Ca2MnIrO6 (space group P21/m) | ML-r²SCAN+U | estimated E_g: 0.0 eV